According to ML-r²SCAN+U, BaLaMoO<sub>6</sub>Tc in Pc has a bulk modulus of 170 GPa.